Machine-learning estimates for materials that may not exist:

According to ML-DFT-r2SCAN, a (001)-oriented surface of Tl<sub>2</sub>WO<sub>4</sub> [C2, #5] has a VBM depth below vacuum of 5.93 eV.

According to ML-DFT-r2SCAN, a (011)-oriented surface of BaLa<sub>2</sub>CuO<sub>5</sub> [Pnma, #62] (from the bulk band edges) has a VBM depth below vacuum of 3.78 eV.

According to ML-r2SCAN+rVV10, the (100) surface of La2S3 [Immm] (from the bulk band edges) has a VBM depth below vacuum of 5.45 eV.

According to ML-DFT-r2SCAN, rhodium containing dissolved aluminum at 700 kelvin has a segregation free energy at grain boundaries (ΔF<sub>seg</sub>) of -0.17 eV.

According to ML-r2SCAN+rVV10, Fe(C<sub>2</sub>H<sub>2</sub>Br<sub>9</sub>)<sub>2</sub>·4H<sub>2</sub>O [P2<sub>1</sub>/c, #14] has an estimated bandgap of 0.62 eV.

At the ML-r2SCAN+rVV10 level, RuAl(110) on top of InTaO<sub>4</sub>(010) (remark: this method failed a lab check) shows a W<sub>sep</sub> of 1.70 J/m2.

According to ML-DFT-r2SCAN, LiCa2ReO6 [Fm-3m] (at 300 K) has a lattice thermal conductivity without isotope scattering of 2.30 W/m·K.

According to an ML model of a dielectric-dependent hybrid + spin-orbit coupling, a BaTiO<sub>3</sub>/BaHf<sub>0.75</sub>Sn<sub>0.25</sub>O<sub>3</sub> heterostructure, coherently strained to (001)-oriented PrScO<sub>3</sub> (remark: this method failed a lab check) has a valence band discontinuity ΔE<sub>v</sub> (positive if higher in BaTiO<sub>3</sub>) of 0.85 eV.

At the ML-DFT-r2SCAN level, amorphous Ge<sub>0.83</sub>Ta<sub>0.17</sub>O<sub>2.085</sub> (remark: a learned potential made the glass) shows a formation energy per atom of -2.27 eV/atom.

According to ML-DFT-r2SCAN, BaLa<sub>8</sub>Y<sub>6</sub>MgO<sub>23</sub> [P-1, #2] (remark: without LO-TO splitting) has a highest phonon wavenumber at q = 0 (without LO–TO splitting) of 601 cm^-1.

At the ML-HSE06 + spin-orbit coupling level, GaAs/In0.375Al0.625As on GaAs(001) (remark: this method failed a lab check) shows a conduction band discontinuity ΔE<sub>c</sub> (positive if higher in In<sub>0.375</sub>Al<sub>0.625</sub>As) of 0.22 eV.

At the ML-r2SCAN+rVV10 with HSE06 band edges level, Pt<sub>3</sub>Sn(111) on top of LiAlO<sub>2</sub>(100) shows a Schottky barrier height for electrons of 3.02 eV.

At the ML-DFT-r2SCAN level, a dilute Ru dopant in Mn [Im-3m, #229] shows a heat of solution with respect to the pure elemental solute of -0.46 eV.

At the ML-r2SCAN with HSE06 band edges level, a N substitutional on F in LiSbF<sub>6</sub> [R-3, #148] (remark: further charges may be stable) shows a charge-state transition level (0/1−) referenced to the VBM of 5.27 eV.

At the ML-DFT-r2SCAN level, amorphous Zn71Ga23Se6 oxide (remark: a learned potential made the glass) shows an ε<sub>s</sub> of 12.1.

According to ML-r2SCAN+rVV10, a dilute Nb dopant in Bi [R-3m, #166] has a heat of solution with respect to the pure elemental solute of 2.59 eV.

According to ML-r2SCAN+rVV10, amorphous Si–C (83 at.% Si and 17 at.% C, 2.224 g/cc) (remark: a learned potential made the glass) has a Young's modulus E of 120 GPa.

According to ML-DFT-r2SCAN, Na<sub>8</sub>TiO<sub>6</sub> [Pca2<sub>1</sub>, #29] has a formation energy of -1.91 eV/atom.

At the ML-r2SCAN+rVV10 with HSE06 band edges level, In on Si's site in Pb4SiS6 [Cc] (remark: further charges may be stable) shows a charge-state transition level (0/1−) referenced to the VBM of 0.21 eV.

According to ML-r2SCAN+rVV10, Sr3GeS4 [Pmmm] has a formation energy of -1.89 eV/atom.

At the ML-r2SCAN+rVV10 level, Ni<sub>3</sub>CoSe<sub>8</sub> [C2/m, #12] shows a free-carrier plasma frequency of 3.40 eV.

At the ML-DFT-r2SCAN level, copper containing dissolved hafnium at 450 kelvin shows a segregation free energy at grain boundaries (ΔF<sub>seg</sub>) of -0.87 eV.

According to ML-DFT-r2SCAN, melt-quenched amorphous Si₀.₆₉La₀.₂₆Y₀.₀₅O₁.₄₈N₀.₂₄ (remark: a learned potential made the glass) has an estimated E<sub>g</sub> (with band tails) of 3.72 eV.

At the ML-r2SCAN+rVV10 with HSE06 band edges level, Pca21 PtGeSe(010) on I4/mmm Bi2O2Se(103) shows a valence band discontinuity ΔE<sub>v</sub> (positive if higher in PtGeSe) of 0.19 eV.

According to ML-r2SCAN+U and HSE06, Ni(OH)F [R3m, #160] has a static relative permittivity of 5.26.

According to ML-r2SCAN+U, Zn<sub>2</sub>Co<sub>2</sub>ClF<sub>7</sub> [P2<sub>1</sub>/m, #11] (at 300 K) has a lattice thermal conductivity without isotope scattering of 3.3 W/m·K.

At the ML-r2SCAN+rVV10 with HSE06 band edges level, Ir(001) on top of WO<sub>3</sub>(010) shows a Schottky barrier height for electrons of 0.05 eV.

According to ML-GW (G0W0 from r2SCAN), Ag<sub>2</sub>B<sub>2</sub>Cl<sub>3</sub>S [C2, #5] has an estimated bandgap of 3.48 eV.

At the ML-r2SCAN+rVV10 level, a (12-32)-oriented surface of Pa<sub>6</sub>FeI<sub>6</sub>Cl<sub>6</sub> [R-3, #148] shows an E<sub>surf</sub> of 0.30 J/m2.

At the ML-r2SCAN on a learned potential's paths level, Al vacancy diffusion in CaAl [Cmcm, #63] (path: the easiest) shows a barrier height for migration of 0.80 eV.

According to ML-DFT-r2SCAN, the interface between EuSi<sub>2</sub> and AlGaN<sub>2</sub>(000-1) has a specific interfacial energy of 0.76 J/m2.

At the ML-r2SCAN+rVV10 level, Ba<sub>2</sub>BiInS<sub>5</sub> [Cmc2<sub>1</sub>, #36] shows a static relative permittivity of 22.5.